Surrogate-model predictions

## fluorite CaF2, complex of Ba at a site normally held by Ca and Sc at a site normally held by Ca at nearest-neighbour separation
surrogate HSE06 results
binding energy in the neutral charge state: 0.2 eV

## zinc-blende GaSb, Ga-site Hf with an adjacent Ga vacancy in charge state -2
ML-estimated r2SCAN results
activation energy for migration: 1.91 eV

## zinc-blende SiGe, complex of N on the Si site and interstitial O, an ordered alloy
ML-predicted HSE06 results
remark: shallow levels aren't counted
thermodynamic charge transition level (0/-1) from the valence band: 0.63 eV

## monoclinic ZrO2, Mo-on-Zr substitution paired with Ti occupying one Zr site at nearest-neighbour distance
ML-estimated HSE06 results
stabilization energy of the pair in Mo_Zr(+2) + Ti_Zr(+1) → Mo_Zr–Ti_Zr(+3): -0.1 eV

## molybdenite (MoS2) [P63/mmc], Ni_i defect immediately neighbouring substitutional F on the S site
surrogate HSE06 results
complex binding energy with E_F at mid-gap: 0.45 eV

## α-quartz SiO2, nearest-neighbor pair of an extra, interstitial O atom and F replacing an O atom
ML-predicted HSE06 results
remark: shallow levels aren't counted
transition level above valence band (+1/0): 1.49 eV

## hexagonal La2O3 [P-3m1], first-neighbour pair formed by the Be_La substitutional defect and the B-on-La substitution
surrogate HSE06 results
binding energy (positive if they attract) (B_La(0) + Be_La(+1) → B_La–Be_La(+1)): 0.86 eV

## zincite (ZnO), nearest-neighbor pair of substitutional strontium on the zinc sublattice and substitutional selenium on the oxygen sublattice
ML-HSE06 results
binding energy (positive if they attract) (Se_O(+2) + Sr_Zn(0) + h⁺ → Se_O–Sr_Zn(+3)): 0.43 eV

## rutile SnO2, nearest-neighbour configuration of Zn at a site normally held by Sn and the Mg-on-Sn substitution
ML-HSE06 results
binding energy of the complex formed via Mg_Sn(-1) + Zn_Sn(-1) → Mg_Sn–Zn_Sn(-2): 0.85 eV

## 4H-SiC, complex of S at a Si site and Sn substituting for C
ML-predicted HSE06 results
remark: shallow levels aren't counted
thermodynamic charge transition level (+2/+1) from the valence band: 1.85 eV

## ZnTe [F-43m], 0 state of Al_int, zinc-blende
ML-predicted HSE06 results
migration energy: 0.98 eV

## bixbyite In2O3, vacant oxygen site beside lithium on the indium site
ML-estimated HSE06 results
complex binding energy with E_F at the conduction band's bottom: 2.17 eV

## germanium, In_Ge-Te_Ge pair
surrogate HSE06 results
pair binding energy (In_Ge(-1) + Te_Ge(+2) → In_Ge–Te_Ge(+1)): 0.89 eV

## HfO2 [Pca21], N_O–V_O complex with charge -1, polar orthorhombic
ML-estimated r2SCAN results
long-range migration barrier: 2.86 eV

## anatase TiO2, substitutional C on the O site immediately neighbouring an extra Be atom between lattice sites
estimated HSE06 results
complex binding energy with E_F at the conduction band's bottom: 0.94 eV

## zinc-blende InP, Ni on In's site next to interstitial C
estimated HSE06 results
binding energy (attraction positive) for Ni_In(-1) + C_i(+2) → Ni_In–C_i(+1): 1.56 eV

## CuAu-I ordered InGaAs2, missing As atom complexed with interstitial vanadium, ordered alloy structure
ML-estimated HSE06 results
remark: shallow levels aren't counted
(+1/+2) double donor level below the conduction band: 0.28 eV

## Hf0.5Zr0.5O2 in hafnia's polar orthorhombic form, with Hf and Zr in alternate (001) planes, single Na atom replacing Hf and one Al atom in place of a host Hf atom side by side
ML-predicted HSE06 results
binding energy at E_F = the host's own trapped hole's level: 0.87 eV

## ZrSiO4 [I41/amd], N_O-Zn_Zr complex
ML-HSE06 results
binding energy of the +4 complex: 3.43 eV

## θ-Al2O3 [C2/m], Mn_i defect in the first coordination shell of one Ba atom in place of a host Al atom
surrogate HSE06 results
binding energy (positive if they attract) (Fermi level at the conduction band's bottom): 0.12 eV

## bulk 2H-WSe2, Cl_Se-Te_Se pair
estimated HSE06 results
remark: shallow levels aren't counted
transition level for +1/0 relative to the VBM: 1.29 eV

## β-Si3N4, I on N's site next to interstitial O
estimated HSE06 results
binding energy (positive if they attract) (I_N(+2) + O_i(-2) → I_N–O_i(0)): 3.51 eV

## HfSiO4 [I41/amd], Zr substituting for Hf beside Zn at a Si site
ML-HSE06 results
remark: shallow levels aren't counted
transition level above valence band (+1/0): 0.51 eV

## wurtzite AlN, nearest-neighbour configuration of the Mn-on-Al substitution and one As atom in place of a host N atom
estimated HSE06 results
remark: shallow levels aren't counted
0/-1 thermodynamic level (from VBM): 3.01 eV

## MgO [Fm-3m], nearest-neighbor pair of an extra, interstitial N atom and a Li_i interstitial
ML-HSE06 results
remark: shallow levels aren't counted
+2/+1 thermodynamic level (from VBM): 1.81 eV

## zinc-blende CdTe, Mn on Cd's site next to a vacancy of Te
ML-predicted HSE06 results
charge-neutral pair binding energy: 0.46 eV

## diamond cubic silicon [Fd-3m], vacancy next to vanadium in an interstitial position
surrogate hybrid DFT (HSE06) results
E_bind (positive = bound) for V_Si^- + vanadium_i^+ → (V_Si–vanadium_i)^0: 2.79 eV

## rhombohedral LaAlO3, single Sb atom replacing Al and interstitial Cl side by side
ML-estimated HSE06 results
binding energy in the neutral charge state: 1 eV

## diamond, Mn interstitial and a single Pt atom replacing C side by side
ML-predicted HSE06 results
association energy for Pt_C(0) + Mn_i(+2) → Pt_C–Mn_i(+2): 2.26 eV

## β-Ga2O3, nearest-neighbour pair of Ta substituting for Ga and Mg occupying one Ga site
ML-estimated HSE06 results
remark: shallow levels aren't counted
+1/0 level, VBM-referenced: 3.79 eV

## wurtzite GaN, vacant N site directly beside Ga at an interstitial site
estimated HSE06 results
remark: shallow levels aren't counted
transition level above valence band (+1/0): 2.59 eV

## TiSi2 [Fddd], Mg_Si–V_Si complex, C54
ML-estimated r2SCAN results
diffusion barrier: 1.14 eV